Estimates, from a fitted model

# ML-estimated transverse sound velocity [km/s]
Cd₀.₄₄Zn₀.₅₆S (#215) 2.32
TbNi₀.₉₇Co₀.₀₃Bi 2.19
P63/mmc Ni2GaC 2.87
Ti₂C₀.₅B₀.₅S 5.1
Ta2ZnC 2.97
CaCo₁₀As₆ 2.95
SiTaSe 2.45
EuPOs 2.19